Surrogate-model predictions

CoAl(110) on NbN(110) (rock salt structure); ML-r²SCAN+rVV10 (remark: this method has passed no lab check, and failed one on pairs that react); work of interfacial separation per unit area 3.35 J/m²
W-terminated W$_2$B(001)/Cr(110) interface; ML-r²SCAN+rVV10 (remark: this method has passed no lab check, and failed one on pairs that react); work of interfacial separation per unit area 5.58 J/m²
enargite-type Cu$_3$PSe$_4$(010)/rhombohedral Sb$_2$Te$_2$Se(0001) interface; ML-r²SCAN+rVV10; interface separation energy 0.27 J/m²
Pm-3m RuAl(110) on C2/m AlWO4(20-1); ML-r²SCAN+rVV10 (remark: this method failed a lab check: work of separation); interface separation energy 1.22 J/m²
C40 TaGe$_2$(10$\bar{1}$0)/trigonal MgBr$_2$(0001) interface; ML-r²SCAN+rVV10 (remark: this method failed a lab check: work of separation); interface separation energy 0.44 J/m²
trigonal GeO$_2$(10$\bar{1}$0)/tetragonal ZnF$_2$(110) interface; ML-r²SCAN+rVV10; interface separation energy 1.61 J/m²
Fd-3m NdPt2(100) on Fm-3m PbSe(100); ML-r²SCAN+rVV10 (remark: this method failed a lab check: work of separation); interface separation energy 1.54 J/m²
orthorhombic Ti$_9$Se$_2$(010)/orthorhombic PtGe(011) interface; ML-r²SCAN+rVV10; interface separation energy 2.11 J/m²
P-6m2 TaN(10-10) on Fm-3m Rh(110); ML-r²SCAN+rVV10; interface separation energy 2.8 J/m²
cubic TiIr$_3$(111)/cubic HfN(100) interface; ML-r²SCAN+rVV10; interface separation energy 3.62 J/m²
PdSi(111)/CoAl(110) interface; ML-r²SCAN+rVV10 (remark: this method has passed no lab check, and failed one on pairs that react); work of interfacial separation per unit area 3.39 J/m²
cubic MgPd(110)/orthorhombic BaSi$_2$O$_5$(100) interface; ML-r²SCAN+rVV10 (remark: this method failed a lab check: work of separation); interface separation energy 0.72 J/m²
Fm-3m Co2MnGe(100) on Im-3m Li(100); ML-r²SCAN+rVV10; interface separation energy 2.56 J/m²
Fm-3m Co(110) on Pnma Pt3Ge2(100); ML-r²SCAN+rVV10; interface separation energy 4.03 J/m²
orthorhombic SrNbO$_3$(010)/hcp Os(10$\bar{1}$0) interface; ML-r²SCAN+rVV10; interface separation energy 3.58 J/m²
orthorhombic Fe$_3$Al$_2$Si$_4$(001)/orthorhombic ScSi(111) interface; ML-r²SCAN+rVV10; interface separation energy 2.75 J/m²
Ta$_2$C(0001)/Ni(001) interface; ML-r²SCAN+rVV10 (remark: this method has passed no lab check, and failed one on pairs that react); work of interfacial separation per unit area 5.67 J/m²
fcc Cu(100)/orthorhombic OsP$_2$(101) interface; ML-r²SCAN+rVV10 (remark: this method failed a lab check: work of separation); interface separation energy 2.92 J/m²
rhombohedral SrSn$_2$As$_2$(0001)/orthorhombic Cu$_3$Sn(021) interface; ML-r²SCAN+rVV10; interface separation energy 0.85 J/m²
monoclinic Ni$_3$Sn$_4$(001)/cubic RbF(100) interface; ML-r²SCAN+rVV10 (remark: this method failed a lab check: work of separation); interface separation energy 0.35 J/m²
cubic ScB$_{12}$(110)/rhombohedral InF$_3$(10$\bar{1}$4) interface; ML-r²SCAN+rVV10 (remark: this method failed a lab check: work of separation); interface separation energy 3.11 J/m²
hcp Os(10$\bar{1}$1)/orthorhombic PbO(100) interface; ML-r²SCAN+rVV10 (remark: this method failed a lab check: work of separation); interface separation energy 1.06 J/m²
I4/mmm WSi2(110) on P-3m1 CaI2(0001); ML-r²SCAN+rVV10 (remark: this method failed a lab check: work of separation); interface separation energy 0.54 J/m²
Fm-3m Ag(110) on P63/mmc AuSn(10-11); ML-r²SCAN+rVV10; interface separation energy 1.91 J/m²